Surrogate-model predictions

Al-site Mg neighboring Al-site Cu (MgAl–CuAl) in corundum (Al$_{2}$O$_{3}$) was studied in ML-predicted HSE06, where its pair binding energy (positive means attraction) for ($\mathrm{Cu_{Al}}$–$\mathrm{Mg_{Al}}$)′ formed from $\mathrm{Cu_{Al}}^{×}$ + $\mathrm{Mg_{Al}}$′ equals 0.25 eV.
Within surrogate HSE06, an interstitial C atom neighboring Zr-site C ($\mathrm{C_{i}}$–$\mathrm{C_{Zr}}$) in m-ZrO$_{2}$ is found to have a pair binding energy (positive means attraction) for ($\mathrm{C_{Zr}}$–$\mathrm{C_{i}}$)$^{••}$ formed from $\mathrm{C_{Zr}}^{×}$ + $\mathrm{C_{i}}^{••}$ of 3.95 eV.